Machine-learning estimates, not calculations

{"formula": "diamond cubic Si", "sg": "Fd-3m", "case": "nearest-neighbour pair of a single Se atom replacing Si and interstitial Co", "xc": "surrogate HSE06", "binding energy (positive if they attract) (between neutral defects) [eV]": 0.63}